Values estimated by a neural network for possibly hypothetical materials

[ML-DFT-r2SCAN] Mo₂Rh₅Pt₅ [C2/m], neutral Pt vacancy, in the platinum-rich limit: unrelaxed formation energy = 2.0 eV
[ML-r²SCAN+rVV10] Mg₂ZnSiTe₄ [I4̄2m], neutral Te vacancy, in the tellurium-rich limit: unrelaxed formation energy = 3.8 eV
[ML-DFT-r2SCAN] CaTm₂S₄ [Pnma], neutral S vacancy, in the sulfur-rich limit: unrelaxed formation energy = 5.0 eV
[ML-DFT-r2SCAN] TiFe₆Ge₄ [R3̄m], neutral Ti vacancy, in the titanium-rich limit: unrelaxed formation energy = 2.1 eV
[ML-DFT-r2SCAN] Ba₂CuF₇ [C2/c], neutral F vacancy, in the fluorine-rich limit: unrelaxed formation energy = 2.8 eV
[ML-DFT-r2SCAN] Mn8V4N5 [P4/mmm], neutral Mn vacancy, Mn-rich: unrelaxed formation energy = 1.4 eV
[ML-DFT-r2SCAN] CsC₇Bi₃ [Pc], neutral C vacancy, in the carbon-rich limit: unrelaxed formation energy = 4.7 eV
[ML-DFT-r2SCAN] TbNd₇O₁₂ [I2₁2₁2₁], neutral Nd vacancy, in the neodymium-rich limit: unrelaxed formation energy = 15 eV